Values estimated by a neural network for possibly hypothetical materials (not first-principles results).

1. monoclinic In2Cd2Te5 (space group #5): ML-r2SCAN and r2SCAN+rVV10 static relative permittivity 12
2. Mg3In2S6 (space group R3): ML-r2SCAN and r2SCAN+rVV10 static relative permittivity 8
3. Mn3AlAs3 (space group C2221): ML-r2SCANh static relative permittivity 20
4. Li2BiIO6 (space group R-3): ML-HSE static relative permittivity 24
5. tetragonal AlGaCdS4 (space group #82): ML-r2SCANh static relative permittivity 8
6. rhombohedral potassium lutetium sulfide (space group #166): ML-r2SCAN and r2SCAN+rVV10 static relative permittivity 11
7. CsKCoBr4 (space group Imma): ML-r2SCAN+U and HSE06 static relative permittivity 6.0
8. trigonal CaMgSe2 (space group #156): ML-r2SCANh static relative permittivity 8
9. trigonal Ba3Si6O9Cl4 (space group #143): ML-r²SCAN static relative permittivity 8
10. orthorhombic Ag47SbS24 (space group #31): ML-r2SCAN and r2SCAN+rVV10 static relative permittivity 15
11. tetragonal GaInAl2AsP3 (space group #115): ML-r²SCAN static relative permittivity 11
12. trigonal NbTaSrBaO7 (space group #162): ML-r²SCAN static relative permittivity 21